These calculated values have been blurred a little, so none is exact

Formula  Symmetry  Case  Method  Remark  Result
fluorite-type cobalt disilicide  Fm-3m, No. 225  vacancy-mediated magnesium diffusion on the cobalt sublattice  approximate DFT-r2SCAN  -  3D migration barrier 3.14 eV
aluminum arsenide (AlAs)  -  sulfur interstitial migration, q = -2  approximate DFT-HSE06  -  3D migration barrier 0.66 eV
zinc-blende boron nitride  F-43m, No. 216  palladium interstitial migration, q = 0  approximate DFT-r2SCAN  -  3D migration barrier 2.22 eV
Ag  Fm-3m  Co migration by the vacancy mechanism, fcc, on Ag's site, paired with a vacancy of Ag  approximate DFT-r2SCAN  -  3D migration barrier 0.48 eV
bixbyite indium oxide  Ia-3, No. 206  vanadium interstitial migration, q = +3, unpaired electrons: 2  approximate DFT-r2SCAN  -  3D migration barrier 1.51 eV
ZnTe  F-43m  Hf migration by the interstitial mechanism, zinc-blende, charge +2  approximate DFT-HSE06  -  3D migration barrier 1.13 eV
rhombohedral lithium tantalate  R3c, No. 161  carbon interstitial migration, q = -2  approximate DFT-HSE06  The lowest form's or the saddle's largest moves, in the smaller cell and then in HSE06, add up to over 0.8 Å, so HSE06's value is less sure  3D migration barrier 1.12 eV
aluminum nitride (AlN)  -  indium interstitial migration, q = +1  approximate DFT-r2SCAN  r2SCAN's barrier changed by +0.47 eV from the smaller supercell to the larger, so it may not be converged in the cell's size  ΔEm for migration in the (0 0 1) plane 0.61 eV
β-gallium oxide  C2/m, No. 12  fluorine interstitial migration, q = -1  approximate DFT-HSE06  -  migration barrier along [0 1 0] 0.38 eV
Si2N2O  Cmc21  Mn migration by the interstitial mechanism, orthorhombic, charge 0, unpaired electrons: 3  approximate DFT-r2SCAN  In HSE06 the form with 5 unpaired electrons is 0.12 eV lower, and its own barrier is 0.47 eV  migration barrier along [0 0 1] 0.25 eV
monoclinic hafnium oxide  P2_1/c, No. 14  gold interstitial migration, q = -1  approximate DFT-HSE06  The r2SCAN search in 96 sites also met a path whose top is at only about 1.6 eV  ΔEm for migration in the (1 0 0) plane 2.53 eV
rutile tin dioxide  P4_2/mnm, No. 136  fluorine interstitial migration, q = -1  approximate DFT-HSE06  -  migration barrier along [0 0 1] 0.45 eV
cadmium telluride (CdTe)  -  indium interstitial migration, q = +3  approximate DFT-r2SCAN  In r2SCAN a form with the displaced host atom further from the guest, or the host further rearranged, lies up to 0.6 eV below the lowest compact form  3D migration barrier 1.41 eV
ordered ferroelectric Hf0.5Zr0.5O2  Pc, No. 7  gold interstitial migration, q = +3  approximate DFT-r2SCAN  r2SCAN's barrier changed by +0.33 eV from the smaller supercell to the larger, so it may not be converged in the cell's size  migration barrier along [1 0 0] 1.7 eV
tetragonal strontium titanate  I4/mcm, No. 140  fluorine interstitial migration, q = -1  approximate DFT-HSE06  -  ΔEm for migration in the (1 1 0) plane 0.86 eV
Y3Al5O12  Ia-3d  Cl migration by the vacancy mechanism, garnet, on O's site, paired with a vacancy of O, charge +3  approximate DFT-r2SCAN  -  3D migration barrier 2.55 eV